Output of a DFT surrogate for known or invented materials (not first-principles results):

ML-r2SCAN with HSE06's shift gives amorphous Co66Hf34 oxide (remark: a learned potential made the glass; this method failed a lab check) an estimated Tauc gap of 4.0 eV.
ML-r2SCAN with HSE06 band edges predicts that the interface between rhenium monosilicide and SiGe(100) (remark: this method failed a lab check) has an electron barrier of 0.8 eV.
ML-DFT-r2SCAN gives the (1 2 1) facet of AgV$_4$O$_8$ [I4/m, no. 87] a work function of 5.1 eV.
ML-r2SCAN+rVV10 predicts that a neutral H vacancy in Cs4CaH4S [I4/m] (H-rich) has a formation energy of 1.4 eV.
ML-DFT-r2SCAN predicts that the (2 1 0) facet of TiFeGeO$_4$ [Pm$\bar{3}$n, no. 223] has an ionization energy of 4.5 eV.
ML-r2SCAN+D3 gives a-Zn$_{51}$Ga$_{28}$Sb$_{21}$ (at.%) (remark: a learned potential made the glass) an estimated gap without tail states of 1.7 eV.
ML-r2SCAN+U+rVV10 gives CdRuSiO$_4$ [Pnma, no. 62] a bulk modulus of 167 GPa.
ML-r2SCAN+rVV10 with HSE06 band edges gives I-42m Zr3GeO8(103) on Pbca ZnSb(100) a valence offset (film less substrate) of -3.7 eV.
ML-r2SCAN+rVV10 predicts that NaCd$_{30}$MoTe$_8$Se$_{24}$ [Cm, no. 8] has an estimated band gap of 0.3 eV.
ML-r2SCAN with HSE06 band edges gives Mg$_\text{Sc}$ in ScGa$_7$N$_8$ [Cm, no. 8] (remark: further charges may be stable) a transition level above valence band (0/-1) of 0.6 eV.
an ML model of the study of adsorption in HSE06+D4 (starting from r2SCAN's structures) predicts that the (1 0 0) facet of Al$_5$As$_3$Te$_3$ [Pmm2, no. 25] has an adsorption energy of CO by HSE06+D4 of -0.7 eV.
ML-DFT-r2SCAN gives Rb$_2$K$_2$GeO$_4$ [P2$_1$/c, no. 14] a shear modulus of 15 GPa.